Ca2SiO4 in P21/c, Fe on Ca's site
functional: ML-HSE06
remark: further charges may be stable
transition level above valence band (0/-1): 4.9 eV

InGaTe$_{2}$(102) slab in Pnma, no. 62, from the bulk band edges
functional: ML-r2SCAN+rVV10
ionization energy: 4.9 eV

Ta$_{2}$Mn$_{2}$C$_{3}$ in C2/m, no. 12, neutral carbon vacancy, C-rich regime
functional: ML-r2SCAN
formation energy: 1.0 eV

calcium selenate (CaSeO$_{4}$) in P2/c, no. 13
functional: ML-r2SCAN
remark: without LO-TO splitting
highest zone-center phonon: 861 cm⁻¹